Output of a DFT surrogate for real and hypothetical materials (not simulated directly).

WRh (Pmma)
functional: ML-r²SCAN, from the Fermi surface
average plasma frequency ωp: 6.67 eV

monoclinic InLa5 (C2/m, no. 12)
functional: ML-r²SCAN
ωp: 2.91 eV